# ML estimates for possibly hypothetical materials (not calculations)

ML-r2SCAN+rVV10 gives La6Bi2SbTe3 (C2/m) a bulk modulus B of 57 GPa.
ML-r2SCAN+rVV10 predicts that Rh (100)/1L MoS2 has a Wad (unrelaxed) of 1.91 J m⁻².
ML-r2SCAN+rVV10 predicts that amorphous 78BaO·22Al2O3 (remark: a learned potential made the glass) has an E_form of -3.12 eV/atom.
ML-r2SCAN with HSE06 band edges predicts that an interstitial magnesium atom (Mg_i) in SiB3 (Imma) (growth conditions giving the lowest defect formation energy) (remark: further charges may be stable) has a formation energy for EF in the middle of the band gap of 1.65 eV.